These calculated values have been blurred a little, so none is exact.

The table lists the approximate HSE06 + spin-orbit coupling VBO (In0.0625Al0.75Ga0.1875N relative to GaN) for the In0.0625Al0.75Ga0.1875N–GaN heterointerface, coherently strained to (0001)-oriented GaN (remark: this method failed a lab check: barrier for holes) as -0.7 eV.
With exchange and correlation described by approximate r2SCAN+rVV10 with HSE06 band edges, the CBO (WTeSe relative to PtSe2) for WTeSe/PtSe2 bilayer is 0.47 eV.
[approximate DFT (r2SCAN)] The segregation energy relative to bulk silicon for gallium occupying Ge or Si lattice sites at the interface of germanium on (111)-oriented silicon (1.95×10¹⁴ atoms/cm²) is -0.45 eV.
If you need the metastable ε(+3/+2) − E_v for a nitrogen vacancy in β-Si3N4, approximate PBE0 gives about 1.47 eV.
Estimated binding energy E_b for neutral pair from neutral constituents (energy released on pairing) for the aluminum–aluminum complex (Al_Ga–Al_Zn) in monoclinic InGaZnO4 (P2/m, no. 10, atomically ordered alloy) (approximate hybrid DFT (HSE06)): 0.05 eV.
If approximate PBE0 is used for the calcium–yttrium complex (Ca_Zr–Y_Zr) in monoclinic ZrO2, the resulting binding energy E_b for Ca_Zr^-2 + Y_Zr^-1 ⇌ (Ca_Zr–Y_Zr)^-3 (energy released on pairing) is about -0.21 eV.
Approximate DFT (r2SCAN) predicts the change in the band offsets of Si0.5Ge0.5 relative to Ge for Sn substituting for Ge or Si at the interface between Si0.5Ge0.5 and the Ge(001) substrate (1.55×10¹⁴ atoms/cm²) (remark: the alloy is an ordered stand-in) to be about -0.01 eV.
When Mg on Zn's site next to Si on Ga's site in InGaZnO4 (P2/m, an ordered alloy) is treated with approximate hybrid DFT (HSE06), the binding energy E_b for E_F = E_v + E_g/2 (energy released on pairing) is 0.0 eV.
In approximate r2SCAN (VASP, relaxed, spin orbit: False), the ΔΦ_Bn associated with a-Ni0.50(Si,Ge)0.50/Si0.5Ge0.5 contact sample #3 with Si-site In (plane 3, site #3, neighbors 1 × Ni, 1 × Ge, 3 × Si) is 0.18 eV.
For Pb3Pd on a-HfO2 (remark: a learned potential made the glass; doubtful), the approximate r2SCAN with HSE06 band edges p-SBH is about 3.63 eV.
The value we adopt for the approximate r2SCAN+rVV10 with HSE06 band edges n-SBH of P-6m2 MoC(10-10) on P63/mmc CuAlO2(10-10) (remark: this method failed a lab check: a barrier's change between two metals on one substrate) is about 1.75 eV.
For reference, the approximate DFT (r2SCAN) upper bound on the 3D migration barrier for aluminum hopping between interstitial positions in rhombohedral LiTaO3 (R3c, no. 161, rhombohedral, +3 charge state) is 2.92 eV.
Approximate DFT (r2SCAN) puts the migration barrier along [0 0 1] for lanthanum hopping between interstitial positions in orthorhombic HfO2 (Pca2_1, no. 29, polar orthorhombic, +3 charge state) (remark: In r2SCAN a form with the displaced host atom further from the guest, or the host further rearranged, lies up to 0.3 eV below the lowest compact form; The r2SCAN search in 96 sites also met a path whose top is at only about 2.9 eV) at 2.4 eV.
In approximate HSE06 + spin-orbit coupling, the VBO (GaAs relative to GaAs0.875P0.125) associated with GaAs/GaAs0.875P0.125 on AlP(001) is about 0.3 eV.
Applied to P on Si's site next to Y on Zr's site in ZrSiO4 (I41/amd), approximate hybrid DFT (HSE06) gives the binding energy E_b for P_Si^+1 + Y_Zr^0 ⇌ (P_Si–Y_Zr)^+1 (energy released on pairing) as about 0.0 eV.
The approximate PBE0 value of the ε(+2/+1) − E_v for the fluorine–lithium complex (F_O–Li_Ga) in monoclinic Ga2O3 is 0.50 eV.
